All results below come from a machine-learned surrogate that estimates what the named method would give; none is a calculation or measurement. Some random noise has been added.

The table lists the ML-DFT (r2SCAN) relaxed separation work for Pd(001)/β-silicon nitride-type Si3N4(0001) with 2.7e14 C atoms per square centimetre between film and substrate (remark: not checked against measurements) as about 1.40 J/m^2.
[ML-DFT (r2SCAN)] The relaxed adhesion energy (work per area to split the interface, minimized over which surface keeps the impurity) for an overlayer of Be(0001) on B-ended TaB2(0001) with O at 10.4 atoms per nm² at the buried interface (remark: not checked against measurements) is about 1.25 J/m^2.
Note on a film of Pd(111) on Si2N2O(110) with 0.53 ML of B at the interface (remark: not checked against measurements): impurity-modified work of separation with ML-DFT (r2SCAN) is 1.7 J/m^2.
The ML-DFT (r2SCAN) data give the work of separation after relaxation for Ni(001) deposited over 0.86 ML of C on β-gallia-type Ga2O3(010) (remark: not checked against measurements) as 1.11 J/m^2.
With ML-r2SCAN+rVV10, the work of separation (relaxed separated slabs minus the joined interface, per unit area, with the impurity on its preferred side) for the Ce(001)-on-Ta2C(01-11) interface carrying an amount of F equivalent to 0.40 ML (remark: this method has passed no lab check, and failed one on pairs that react) is about 3.0 J/m^2.
According to ML-DFT (r2SCAN), the work of separation (relaxed, with the impurity staying on whichever surface gives the lower energy) for the Ni(111)-on-tetragonal zirconia-type ZrO2(001) interface carrying 12.9 atoms/nm² of F (remark: not checked against measurements) equals 0.37 J/m^2.
With exchange and correlation described by ML-r2SCAN+rVV10, the impurity-modified work of separation for the Mo(110)/NbC(001) boundary decorated with C at 11.0 atoms per nm² (remark: this method has passed no lab check, and failed one on pairs that react) is 2.0 J/m^2.
[ML-DFT (r2SCAN)] The relaxed work of adhesion for the interface between In(101) and tetragonal zirconia-type ZrO2(101) containing N at a coverage of 0.67 ML (remark: not checked against measurements) is 0.24 J/m^2.
The ML-r2SCAN+rVV10 result for the relaxed work of separation (cost per unit area of detaching the film, with the impurity on the more favourable face) of Au(111) on BaSO4(100) with 6.1 H atoms per square nanometre between them (remark: this method failed a lab check: a work of adhesion's change between two substrates) is 0.32 J/m^2.
Evaluating the relaxed work of separation (impurity left on the energetically preferred surface) for an overlayer of Bi(0001) on MoSi2(101) with a sheet density of 8.3e14 B atoms per cm² at the buried interface (remark: this method has passed no lab check, and failed one on pairs that react) with ML-r2SCAN+rVV10 gives about 0.59 J/m^2.
Estimated impurity-modified work of separation for the Cr(110)/Pd2Si(10-11) interface with 9.4 atoms of N per square nanometre (remark: this method has passed no lab check, and failed one on pairs that react) (ML-r2SCAN+rVV10): 1.5 J/m^2.
The table lists the ML-DFT (r2SCAN) interfacial work of separation (both surfaces relaxed, impurity retained by the one that binds it more strongly) for the Pd(001)/polar orthorhombic hafnia-type HfO2(210) interface after the addition of O at a dose of 1.1e15 cm^-2 (remark: not checked against measurements) as 0.54 J/m^2.
Checked the ML-r2SCAN+rVV10 work of separation for the interface between Sr(111) and Al-ended V2AlC(0001) containing C impurities at 5.2e14 cm⁻² (remark: this method has passed no lab check, and failed one on pairs that react) and got 1.6 J/m^2.
